Estimated by a model fitted to DFT

film of cubic BaNbO$_{3}$ (111) on hexagonal NiSb (10-10)
functional: estimated r²SCAN+rVV10
work of interfacial separation: 1.94 J m-2